Rough figures, taken from calculations and perturbed at random

alpha-quartz GeO2, B on Ge's site | approximate HSE06 | ε(0/-1) above the valence band maximum: 2.61 eV
diamond cubic Si, complex of Ge in place of one Si atom and a missing Si atom | approximate HSE06 | transition level below conduction band (0/-1): 0.59 eV